formula; symmetry; functional; remark; result
amorphous arsenic-antimony-tellurium-selenium (17 at.% As, 43 at.% Sb, 21 at.% Te and 19 at.% Se); -; ML-r²SCAN+rVV10; a learned potential made the glass; E_form 0.0 eV per atom
ZnCr₂O₄(110)/LuTaO₄(111̄) junction; -; ML-r²SCAN+rVV10 with HSE06 band edges; -; band offset VBM(ZnCr₂O₄) − VBM(LuTaO₄) 1.3 eV
Ag₉Al₁₀Zr₂N; #63; ML-DFT-r2SCAN; -; plasma energy ħω_p 3.1 eV
Cd(0001)/FeSi-structured RhSi(001); -; ML-r²SCAN+rVV10; this method failed a lab check; work of separation 1.5 J m-2
C₇H₆BiNaO₃S₂; #19; ML-r²SCAN+rVV10; -; hole effective mass mh* 4 mₑ
TiSi₂(111) (Fddd) on top of CdZnTe₂(001) [zincblende (100)]; -; ML-r²SCAN+rVV10; this method failed a lab check; work of separation 0.6 J m-2
Lu₄Tl₃F₁₂; #204; ML-DFT-r2SCAN; -; heat of formation -3.5 eV per atom
Al₀.₉Si₀.₁O₁.₃₃N₀.₁₅/GaN insulator-semiconductor interface; -; ML-r²SCAN with hybrid band edges; "a learned potential made the glass; this method failed a lab check"; conduction band offset (Al₀.₉Si₀.₁O₁.₃₃N₀.₁₅ minus GaN) 2.6 eV